# Machine-learning estimates for real and hypothetical materials (not calculations)

[ML-DFT (r2SCAN)] Hf4C2BiP [P-6m2, No. 187]: resistivity at 300 K = 24.0 μΩ cm
[ML-DFT (r2SCAN)] Sc5Sn2Sb [Cm]: resistivity at 300 K = 92 μΩ cm
[ML-DFT (r2SCAN)] V2HgC [P63/mmc]: resistivity at 300 K = 35.4 μΩ cm
[ML-DFT (r2SCAN)] Mn6C [Cmcm, No. 63]: resistivity at 300 K = 83 μΩ cm
[ML-DFT (r2SCAN)] Pu2CuC2 [I4/mmm]: resistivity at 300 K = 63 μΩ cm
[ML-DFT (r2SCAN)] Co3Ir [Cmmm, No. 65]: resistivity at 300 K = 9.4 μΩ cm
[ML-DFT (r2SCAN)] ordered Al0.5Ga0.5 [Pm-3m, No. 221]: resistivity at 300 K = 6.2 μΩ cm
[ML-DFT (r2SCAN)] Y2ThRu6 [P1, No. 1]: resistivity at 300 K = 130 μΩ cm
[ML-DFT (r2SCAN)] Sc3As2Te [P-3m1]: resistivity at 300 K = 21.2 μΩ cm
[ML-DFT (r2SCAN)] AuZn2Bi [P63/mmc, No. 194]: resistivity at 300 K = 27.2 μΩ cm
[ML-DFT (r2SCAN)] Hf10MgAs2N7 [Cmcm]: resistivity at 300 K = 64 μΩ cm
[ML-DFT (r2SCAN)] Al3ZnO [Cmcm, No. 63]: resistivity at 300 K = 16.4 μΩ cm
[ML-DFT (r2SCAN)] Ti3InF [Cmcm, No. 63]: resistivity at 300 K = 67 μΩ cm
[ML-DFT (r2SCAN)] Ca3Mg8Zn4Pt3 [Cmcm]: resistivity at 300 K = 25.9 μΩ cm
[ML-DFT (r2SCAN)] BaSr4MoN4 [P4/nbm, No. 125]: resistivity at 300 K = 65 μΩ cm
[ML-PBEsol + spin-orbit coupling] La6Mg4Al6Cu [P4/mmm, No. 123]: resistivity at 300 K = 93 μΩ cm
[ML-PBEsol + spin-orbit coupling] ordered MnAs0.5P0.5Rh [P21, No. 4]: resistivity at 300 K = 114 μΩ cm
[ML-DFT (r2SCAN)] TiB [Cmcm, No. 63]: resistivity at 300 K = 13.7 μΩ cm
[ML-DFT (PBEsol)] FeCu8 [I4/mmm, No. 139]: resistivity at 300 K = 5.7 μΩ cm
[ML-DFT (PBEsol)] FePt2Cu [P4/mmm, No. 123]: resistivity at 300 K = 5.7 μΩ cm
[ML-DFT (r2SCAN)] Ba4Ni3C5 [C2/m]: resistivity at 300 K = 94 μΩ cm
[ML-DFT (r2SCAN)] IrTeO6 [R3m, No. 160]: resistivity at 300 K = 56 μΩ cm
[ML-DFT (r2SCAN)] La6Zn2Si3Pd14 [P63/mcm, No. 193]: resistivity at 300 K = 63 μΩ cm
[ML-DFT (r2SCAN)] MgTi2S4 [Fd-3m, No. 227]: resistivity at 300 K = 94 μΩ cm
[ML-DFT (r2SCAN)] ordered Nb0.75Ta0.25N [Pm-3m, No. 221]: resistivity at 300 K = 22.3 μΩ cm
[ML-DFT (r2SCAN)] Y3GeS2 [Imma]: resistivity at 300 K = 21.5 μΩ cm
[ML-DFT (r2SCAN)] ZnTa6N4 [Cmcm, No. 63]: resistivity at 300 K = 68 μΩ cm
[ML-DFT (r2SCAN)] AlZn2Ge [Pnma]: resistivity at 300 K = 21.6 μΩ cm
[ML-DFT (r2SCAN)] LaCo2 [Fm-3m, No. 225]: resistivity at 300 K = 54 μΩ cm
[ML-DFT (r2SCAN)] Ag3Cd [P63/mmc, No. 194]: resistivity at 300 K = 3.94 μΩ cm
[ML-DFT (r2SCAN)] Zr5As2 [C2/m, No. 12]: resistivity at 300 K = 151 μΩ cm
[ML-PBEsol + spin-orbit coupling] Ra4Ge2O [P21/m]: resistivity at 300 K = 153 μΩ cm